{"compound": "BeIn2SnSb4", "space_group": "I-42m", "method": "ML-r²SCAN+rVV10", "effective mass (holes) [m_e]": 0.256}
{"compound": "(20-1)-oriented MgNb35N18 surface", "space_group": "C2/m, #12", "method": "ML-r2SCAN", "E_surf [J m⁻²]": 2.55}
{"compound": "chromium(II) telluride", "space_group": "Fm-3m, #225", "method": "ML-HSE06", "estimated electronic band gap [eV]": 0.00}
{"compound": "a-Al0.31Ta0.05Se0.64", "method": "ML-r²SCAN+rVV10", "remark": "a learned potential made the glass", "modulus of elasticity in tension [GPa]": 30.1}
{"compound": "InS(100) (Pnnm)/La2O3(0001) (P-3m1)", "method": "ML-r²SCAN+rVV10", "remark": "this method failed a lab check", "interfacial work of separation [J m⁻²]": 0.48}
{"compound": "LaOF(001) (P4/nmm)/C(110) (Fd-3m)", "method": "ML-r²SCAN+rVV10", "remark": "this method failed a lab check", "interfacial work of separation [J m⁻²]": 1.08}
{"compound": "a-Al0.37Hf0.27Sc0.2Si0.16O1.715", "method": "ML-r²SCAN with HSE06's shift", "remark": "a learned potential made the glass; this method failed a lab check", "estimated optical band gap E_g from the Tauc plot [eV]": 5.86}
{"compound": "a-Te0.33Se0.67", "method": "ML-r²SCAN+D3", "remark": "a learned potential made the glass", "energy of formation [eV/atom]": 0.08}
{"compound": "RbLiZnP2O7", "space_group": "C2221, #20", "method": "ML-r2SCAN", "estimated electronic band gap [eV]": 5.15}
{"compound": "BaNb4O6(100) (P4/mmm)/AlSb(100) (F-43m) interface, lattice match 2", "method": "ML-r²SCAN+rVV10 with HSE06 band edges", "remark": "this method failed a lab check", "Schottky barrier to the conduction band [eV]": 1.05}
{"compound": "Ni0.56W0.3Si0.14 metallic glass", "method": "ML-r2SCAN", "remark": "a learned potential made the glass", "dens. [g/cm3]": 12.48}
{"compound": "Sr3MgSi8", "space_group": "R32", "method": "ML-r2SCAN", "average linear thermal expansion coefficient at 300 K [ppm/K]": 12.1}
{"compound": "indium(II) selenide", "space_group": "P63/mmc, #194", "system": "magnesium-for-indium substitution", "method": "an ML model of the study of a defect (r²SCAN+rVV10, against HSE06's band edges)", "remark": "further charges may be stable", "defect formation energy at mid-gap under the most favorable growth conditions [eV]": 1.01}
{"compound": "In0.3125Al0.6875As0.5Sb0.5/Ga0.625Al0.375As, strained to GaAs (110)", "method": "ML-HSE06 with spin–orbit coupling", "remark": "this method failed a lab check", "conduction-band edge of the second layer above that of the first layer [eV]": 0.41}
{"compound": "Y2Cu2In", "space_group": "P4/mbm, #127", "method": "ML-r2SCAN", "remark": "without LO-TO splitting", "top zone-centre optical mode [cm-1]": 190}
{"compound": "Li6WO6", "space_group": "R-3, #148", "system": "one tungsten and one lithium atom with their lattice sites swapped, charge: 0", "method": "ML-r²SCAN+rVV10", "close anti-site pair energy [eV]": 4.20}
{"compound": "CaZn2As2", "space_group": "P-3m1, #164", "system": "iron-for-zinc substitution", "method": "ML-r²SCAN with HSE06 band edges", "remark": "further charges may be stable", "transition level ε(0/−1) measured from the VBM [eV]": 0.75}
{"compound": "In0.1875Ga0.8125As0.3125Sb0.6875/In0.1875Al0.8125As0.4375Sb0.5625 on GaSb(001)", "method": "ML-HSE06 with spin–orbit coupling", "remark": "this method failed a lab check", "conduction-band edge of the second layer above that of the first layer [eV]": 0.69}
{"compound": "Ge3W4Se3S8", "space_group": "P-1", "system": "Al on Ge's site", "method": "ML-HSE06", "remark": "further charges may be stable", "transition level ε(+1/0) measured from the VBM [eV]": 0.57}
{"compound": "NaPaS3", "space_group": "R-3, #148", "method": "ML-r²SCAN and r²SCAN+rVV10", "static dielectric constant": 13.5}
{"compound": "Ge0.875Si0.125/ZnSe0.625S0.375, strained to Si0.21875Ge0.78125 (001)", "method": "ML-HSE06 with spin–orbit coupling", "remark": "this method failed a lab check", "conduction-band edge of the second layer above that of the first layer [eV]": -0.01}
{"compound": "(116)-oriented HfSi3 surface", "space_group": "I4/mmm, #139", "method": "ML-r2SCAN", "E_surf [J m⁻²]": 1.31}
{"compound": "MgMnMo2N4", "space_group": "P1, #1", "system": "one magnesium and one nitrogen atom with their lattice sites swapped, charge: 0", "method": "ML-r2SCAN", "close anti-site pair energy [eV]": 7.05}
{"compound": "Cu6AuSi", "space_group": "P-6m2, #187", "method": "ML-r2SCAN", "shear modulus G [GPa]": 47.8}